Surrogate-model predictions

Crystal & Functional & Remark & Result \\
\hline
V(110) on YAlO3(001) (orthorhombic perovskite structure) & estimated r²SCAN+rVV10 & this method failed a lab check: a work of adhesion's change between two substrates & interface separation energy 2.5 J m-2 \\
orthorhombic ScSi(001)/cubic CdTe(110) interface & estimated r²SCAN+rVV10 & this method failed a lab check: work of separation & work of separation per unit area 0.9 J m-2 \\